{"compound": "Ga2ReCu", "space_group": "No. 225", "system": "(331) slab", "method": "ML-r2SCAN", "work function [eV]": 4.61}
{"compound": "HfTl8Ag3I13Br2", "space_group": "No. 12", "method": "ML-r²SCAN+rVV10", "bulk modulus [GPa]": 18.3}
{"compound": "2L-FeBr3", "method": "ML-r²SCAN+rVV10", "remark": "this method failed a lab check", "work of separation [J/m²]": 0.202}
{"compound": "amorphous Al16.4Y15.6Ta3.4Ge2.7O61.9", "method": "ML-r2SCAN", "remark": "a learned potential made the glass", "formation energy [eV/atom]": -3.31}
{"compound": "SrGe4Cd2", "space_group": "I4/mmm", "method": "ML-PBEsol + spin-orbit coupling", "phonon-limited resistivity at 300 K [μΩ cm]": 37.4}
{"compound": "CuPd (110) on an antifluorite-structured Na2O (110) substrate", "method": "ML-r²SCAN+rVV10 with HSE06 band edges", "electron barrier [eV]": 1.25}
{"compound": "Ru", "space_group": "No. 194", "system": "zirconium dissolved at low concentration", "method": "ML-r2SCAN", "heat of solution from its element [eV]": -0.27}
{"compound": "Zr3O3N2", "space_group": "No. 8", "method": "ML-r2SCAN", "mean electron mass [m_e]": 1.20}
{"compound": "RaSr(O2)2", "space_group": "No. 1", "method": "ML-r²SCAN+rVV10", "bulk modulus [GPa]": 71}
{"compound": "CsLiNd2Te4O16", "space_group": "No. 15", "method": "ML-r2SCAN", "energy of formation [eV/atom]": -1.83}
{"compound": "HfRh/diamond (111) interface", "method": "ML-r²SCAN with HSE06 band edges", "remark": "this method failed a lab check", "electron barrier [eV]": 4.14}
{"compound": "Mg3Ni2Al4", "space_group": "Cmcm", "system": "(010) surface", "method": "ML-r2SCAN", "surface energy [J/m2]": 1.13}
{"compound": "AlAs0.125Sb0.875/In0.0625Al0.9375As heterostructure, strained to AlP0.3125Sb0.6875 (110)", "method": "ML-HSE06 + spin-orbit coupling", "remark": "this method failed a lab check", "electron barrier from the first layer into the second [eV]": -0.16}
{"compound": "Cs2NaPbBr5", "space_group": "No. 36", "method": "ML-HSE06", "predicted band gap [eV]": 3.88}
{"compound": "Fe4Ni2Pt", "space_group": "No. 10", "method": "ML-r²SCAN+rVV10", "bulk modulus [GPa]": 198}
{"compound": "Tc3Al", "space_group": "No. 166", "system": "(10-11) slab", "method": "ML-r2SCAN", "adsorption energy of H by r2SCAN [eV]": -0.80}
{"compound": "Hf3Mo3NbN8", "space_group": "No. 166", "method": "ML-r2SCAN", "plasma frequency [eV]": 3.75}
{"compound": "Pt (111)/1L-PbI2 junction", "method": "ML-r²SCAN+rVV10", "unrelaxed work of separation [J/m²]": 0.57}
{"compound": "Ba7Ge(InO3)6", "space_group": "No. 148", "method": "ML-r2SCAN", "remark": "without LO-TO splitting", "top optical phonon [cm-1]": 682}
{"compound": "Cr", "space_group": "No. 229", "system": "phosphorus dissolved at low concentration", "method": "ML-r2SCAN", "heat of solution from its element [eV]": -0.10}
{"compound": "amorphous Al84Ti16 oxide", "method": "ML-r2SCAN", "remark": "a learned potential made the glass", "static dielectric constant": 10.8}
{"compound": "Sc3Cu4Zn4", "space_group": "No. 71", "system": "(114) slab", "method": "ML-r2SCAN", "work function [eV]": 3.90}
{"compound": "Zr4Fe4Si7", "space_group": "No. 107", "system": "iron–silicon anti-site defect pair, charge: 0", "method": "ML-r2SCAN", "energy to exchange two nearby atoms [eV]": 1.63}
{"compound": "K2LiVO4", "space_group": "No. 12", "system": "(010) slab", "method": "ML-r2SCAN", "ionization energy [eV]": 5.03}